# A fitted model's guesses for materials that may not exist (not simulated directly)

| formula | symmetry | case | functional | remark | result |
|---|---|---|---|---|---|
| monoclinic MoGeAs | C2/m, monoclinic | - | ML-HSE06 | - | E_form -0.20 eV/atom |
| InAs0.0625P0.9375/InAs0.8125P0.1875 on InP0.75Sb0.25(001) | - | - | ML-HSE06+SOC | this method failed a lab check | conduction band step from InAs0.0625P0.9375 to InAs0.8125P0.1875 -0.34 eV |
| BaAl2O4(0001)/tetragonal BaTiO3(100) heterostructure | - | - | ML-r²SCAN+rVV10 with HSE06 band edges | - | valence band step from BaTiO3 to BaAl2O4 -0.66 eV |
| monoclinic Bi2Si2O7 | C2/m, monoclinic | vanadium-for-Bi substitution | ML-HSE06 | further charges may be stable | trap level E_t − E_v (+/0) 1.12 eV |
| cubic Ba3Pd4Zn4 | I-43m, cubic | - | ML-r²SCAN | - | E_form -0.52 eV/atom |
| PdBi2–MoS2 monolayer interface | - | - | ML-r²SCAN+rVV10 with HSE06 band edges | this method failed a lab check | n-type Schottky barrier 0.24 eV |
| monoclinic Y2Hf2N3 | C2/m, monoclinic | - | ML-r²SCAN | - | G 113 GPa |
| Lu2O3-TiO2-ZrO2 glass (30.7 mol% Lu2O3 and 23.5 mol% ZrO2, balance TiO2) | - | - | ML-r²SCAN with HSE06's shift | a learned potential made the glass; this method failed a lab check | predicted band gap energy by the Tauc method 4.41 eV |
| trigonal PdPt3Cu2 | P-3m1, trigonal | (11-20)-oriented surface | ML-RPBE | - | RPBE-calculated carbon adsorption energy ΔE_C* 2.02 eV |
| orthorhombic HfThZr2O8 | Fmmm, orthorhombic | - | ML-r²SCANh | - | static relative permittivity 29.1 |
| monoclinic AgGa3O8 | C2/m, monoclinic | - | ML-r²SCAN+U | - | average electron effective mass 2.33 m₀ |
| tetragonal MgFe17Zn8 | P4/m, tetragonal | - | ML-r²SCAN, quasi-harmonic to first order | - | direction-averaged linear expansion coefficient α_L(300 K) computed with the r2SCAN functional 13.4 ppm/°C |
| Al2O3-P2O5-GeO2 glass (21.7 mol% P2O5 and 11.3 mol% GeO2, balance Al2O3) | - | - | ML-r²SCAN+rVV10 | a learned potential made the glass | density 3.03 g/cm³ |
| Ni2In3/GaN(000-1) Schottky junction | - | - | ML-r²SCAN with HSE06 band edges | this method failed a lab check | n-type Schottky barrier 1.66 eV |
| monoclinic Si8Hg3H18C4N24 | P21, monoclinic | H-on-N antisite (HN) | ML-r²SCAN with HSE06 band edges | further charges may be stable | trap level E_t − E_v (+/0) 1.11 eV |
| tetragonal GdNi4Ca6 | I-42m, tetragonal | (001)-oriented surface | an ML model of the study of adsorption in HSE06+D4 (starting from r²SCAN's structures) | - | H adsorption energy (HSE06+D4) -0.83 eV |